Calculated results with some random noise added

Task: estimate the approximate HSE06 hybrid DFT result for a complex of a Si dopant on a Hf site and a La dopant on a Hf site in HfO2 (Pca2_1, no. 29).
Answer: trap level E_t − E_v (0/-1) 0.93 eV